ML estimates for known or invented materials (not first-principles results):

Formula  Space group  System  Method  Remark  Result
YbNaRb2F6  R-3, No. 148  -  ML-r²SCAN+U  -  CBM effective mass 48 m_0
amorphous Y58Sn21Te21  -  -  ML-r²SCAN+rVV10  a learned potential made the glass  formation energy -0.85 eV/atom
Cu2C3WP6O24  P2_1, No. 4  -  ML-DFT-HSE06  -  estimated band gap 2.00 eV
Cu8Mg3La (01-15) surface  R3m, No. 160  -  ML-DFT-r2SCAN  -  surface formation energy 1.28 J/m²
calcium monosilicide–silica interface  -  -  ML-DFT-r2SCAN  a learned potential made the glass  work per unit area to separate the interface without relaxation 2.01 J/m²
Y2Pt4InZn  P-3m1  -  ML-DFT-r2SCAN  -  bulk modulus B0 132 GPa
Zn3Hf11N2  P-62m, No. 189  migration of the Zn interstitial, path: the easiest  ML-r²SCAN on a learned potential's paths  -  migration barrier 0.65 eV
platinum (111) deposited on Ca-ended calcium zirconate (010)  -  -  ML-r²SCAN+rVV10 with HSE06 band edges  -  electron barrier height 2.66 eV
Ba5Ga5Al  P-6m2  -  ML-PBEsol with spin–orbit coupling  -  room-temperature resistivity 113 micro-ohm cm
a-Hf–Al–O–N (27.7 at.% Hf, 8.3 at.% Al, 56.3 at.% O and 7.7 at.% N)  -  -  ML-r²SCAN+rVV10  a learned potential made the glass  formation energy -3.36 eV/atom
Ba15Cu8SnO24  C2  -  ML-r²SCAN+U  -  hole effective mass 2.48 m_0
Cd3I5  P-3m1, No. 164  V_Cd^{0}, Cd-rich  ML-r²SCAN+rVV10  -  E_form 0.88 eV
Mg2Ca2TeSe3  C2, No. 5  -  ML-HSEsol  -  ion-clamped dielectric constant 4.18
MnInReO7  P-3  at 300 K  ML-r²SCAN+U  -  lattice thermal conductivity κ_pure of isotopically pure material 5.5 W/m-K
NaCl  P63/mmc  (0001) surface, from the bulk band edges  ML-DFT-HSE06  -  ionisation energy 8.06 eV
Ca4SbCl5  Cmmm  -  ML-DFT-r2SCAN  -  bulk modulus B0 28.9 GPa
IrMnNa6O12  R3m, No. 160  -  ML-DFT-HSE06  -  ion-clamped dielectric constant 3.97
Ga2MgBiO6  C2/c, No. 15  -  ML-DFT-HSE06  -  estimated band gap 0.57 eV
Zn3MgTe4  P-43m, No. 215  -  ML-DFT-r2SCAN  -  mean κ_lat at room temperature with no phonon–isotope scattering (r2SCAN phonon BTE) 13.0 W/m-K
C3H4N6O2  P21/c  (010) surface  ML-r²SCAN+rVV10  -  ionisation energy 6.66 eV
P6As5Sb  C2/m  -  ML-r²SCAN+rVV10  -  bulk modulus B0 35.0 GPa
Na2UTiO6  P21/c  -  ML-DFT-HSE06  -  estimated band gap 3.65 eV
RuNi3Sb3  Cmcm, No. 63  -  ML-r²SCAN+rVV10  -  bulk modulus B0 151 GPa
Sn4TeSe3  R3m, No. 160  -  ML-r²SCAN+rVV10  -  average linear thermal expansion coefficient at room temperature 13.5 ×10⁻⁶ K⁻¹
WTiBP amorphous alloy (atomic ratio W:Ti:B:P = 69:7:15:9)  -  -  ML-DFT-r2SCAN  a learned potential made the glass; the modulus is about 15% above a fully relaxed glass's  E 241 GPa
InBrF2  I4_1/amd, No. 141  -  ML-r²SCAN+rVV10  -  hole effective mass 2.54 m_0
Ta19H36C19N2O2F2  C2/c, No. 15  -  ML-DFT-HSE06  -  estimated band gap 0.00 eV
PbMgHf12Ge4C6  P6_3mc, No. 186  -  ML-DFT-r2SCAN  -  E_f -0.80 eV/atom
Mo3Zr2C5 (10-13) surface  P-6m2, No. 187  -  ML-DFT-r2SCAN  -  surface formation energy 2.72 J/m²
Li5TaO5  C2/m  I on O's site  ML-r²SCAN with HSE06 band edges  further charges may be stable  E(+/0) - E_VBM 4.52 eV
YTlBa2In4Cr2O24As4  R3, No. 146  -  ML-DFT-HSE06  -  estimated band gap 2.96 eV
ZrAl4Zn2SnO12  P63mc  -  ML-r²SCAN+rVV10  -  E_f -2.85 eV/atom